Estimated by a model fitted to DFT

| formula | symmetry | system | functional | result |
|---|---|---|---|---|
| alpha-quartz GeO2 | P3121 | La on Ge's site next to Si on Ge's site | ML-estimated HSE06 | binding energy (positive if they attract) (La_Ge(0) + Si_Ge(0) → La_Ge–Si_Ge(0)) 0.46 eV |
| C | Fd-3m | one Co atom in an interstitial position adjacent to the B-on-C substitution | surrogate HSE06 | energy released by the reaction B_C(-1) + Co_i(+1) → B_C–Co_i(0) 1.43 eV |
| diamond cubic Si | Fd-3m | Sb on Si's site next to interstitial vanadium (V, which isn't a vacancy) | surrogate HSE06 | pair binding energy ((Sb_{Si}–vanadium_{i})^{2+} from Sb_{Si}^{1+} + vanadium_{i}^{1+}, positive means attraction) -0.2 eV |
| baddeleyite-type HfO2 | - | complex of Na substituting for Hf and a Cu_i interstitial | ML-predicted HSE06 | binding energy (positive if they attract) (Na_Hf(-3) + Cu_i(+2) → Na_Hf–Cu_i(-1)) 2.31 eV |